Machine-learning estimates, not calculations

According to estimated HSE06, the Ti-on-Ge substitution adjacent to Nb substituting for Ge in rutile GeO2 (space group P42/mnm) has a binding energy (Fermi level at the valence band's top) of 0.13 eV.

At the ML-r2SCAN level, the +3 state of W atom at an interstitial site in Al2O3 (space group C2/m) (θ-phase) shows an energy barrier for diffusion (excluding formation) of 1.78 eV.

At the ML-predicted HSE06 level, Zn on the Ge sublattice directly beside Cl occupying one Ge site in germanium shows a neutral binding energy of 2.79 eV.

At the estimated r2SCAN level, Fe(i) in charge state +2 in ZrO2 (space group P21/c) (monoclinic) shows a migration barrier of 3.29 eV.